Surrogate-model predictions for real and hypothetical materials:

| Compound | Space group | Case | Theory | Remark | Result |
|---|---|---|---|---|---|
| Al₂CaSrC₄ | Cmcm | (001) surface plane | ML-DFT-r2SCAN | - | ionization potential 2.74 eV |
| Ta₂HfThN₆ | Pmc2₁ | gallium on the hafnium site | ML-r2SCAN with HSE06 band edges | further charges may be stable | transition level above valence band (0/-1) 0.08 eV |
| Au₃K₂CsAs₂ | R3̄m | (011̄8) surface plane, from the bulk band edges | ML-DFT-HSE06 | - | ionization potential 3.50 eV |
| monolayer ZrS3 on Td-WTe2 | - | - | ML-r2SCAN+rVV10 with HSE06 band edges | this method failed a lab check | electron barrier 0.20 eV |
| YSe/CdZnTe₂(110) interface | - | - | ML-r2SCAN with HSE06 band edges | this method failed a lab check | electron barrier 0.49 eV |
| ScNi₂/Ga₂AsSb(001) interface | - | - | ML-DFT-r2SCAN | - | interface energy 0.16 J/m² |
| RhMnTeO₆ | C2/c | - | ML-r2SCAN+U | - | formation energy -1.33 eV per atom |
| Zr₄Hf₃Lu₂Na₆O₂₀ | P422 | - | an ML model of an optimally tuned hybrid with spin-orbit coupling | - | estimated band gap 6.58 eV |
| LiLa4RhO8 | Cmmm | (131) surface | ML-DFT-PBEsol | - | ionization potential 4.24 eV |
| Nb2Pt3Se8 | Pbam | V on Pt's site | ML-DD-RSH-CAM | further charges may be stable | transition level above valence band (+1/0) 0.39 eV |
| Pd20Si13 | C2/c | - | ML-DFT-PBEsol | - | estimated band gap 0.00 eV |
| ZrTe₅(010)/trigonal SiO₂(101̄0) interface | - | - | ML-r2SCAN+rVV10 | this method failed a lab check | work of separation 0.54 J/m² |